Machine-learning estimates, not calculations

We ran estimated HSE06 on tungsten at a hafnium site paired with an O_i interstitial in o-HfO2 (space group Pca21) and found that its charge-conserving binding energy for W_Hf(+2) + O_i(-2) → W_Hf–O_i(0) is 1.16 eV.